Estimated by a model fitted to DFT

Crystal, Functional, Remark, Work of separation [J/m²]
P2/c YTaO4(001) on Pna21 ZnGeN2(010), surrogate r2SCAN+rVV10, -, 2.4
Pm-3m Pd3Sn(100) on Fdd2 Sr3P4(100), surrogate r2SCAN+rVV10, this method failed a lab check: work of separation, 3
interface between Pd(111) and Hf-ended orthorhombic perovskite-structured SrHfO3(010), surrogate r2SCAN+rVV10, this method failed a lab check: a work of adhesion's change between two substrates, 1.5
AuSn(10-11) [P63/mmc] on top of NaTlO2(10-14) [R-3m], surrogate r2SCAN+rVV10, this method failed a lab check: work of separation, 1.1
Zr5Al3C(10-11) [P63/mcm] on top of SrAgP(10-10) [P63/mmc], surrogate r2SCAN+rVV10, this method failed a lab check: work of separation, 1.9
CaTi2O4(001) [Cmcm] on top of Ag(111) [Fm-3m], surrogate r2SCAN+rVV10, -, 1.6
HfSi(110) [Pnma] on top of ThN(100) [Fm-3m], surrogate r2SCAN+rVV10, -, 1.8
RuSi(110) [P213] on top of CdTe(110) [F-43m], surrogate r2SCAN+rVV10, -, 1.4
interface between Pd(111) and Al-ended 211 MAX-structured V2AlC(0001), surrogate r2SCAN+rVV10, "this method has passed no lab check, and failed one on pairs that react", 4.9
MgAu(100) [Pm-3m] on top of ThRh3(100) [Pm-3m], surrogate r2SCAN+rVV10, -, 3.6
MgPd(111) [Pm-3m] on top of MnSb(10-11) [P63/mmc], surrogate r2SCAN+rVV10, -, 2.4
Ir2P(110) [Fm-3m] on top of Pd(110) [Fm-3m], surrogate r2SCAN+rVV10, -, 4.1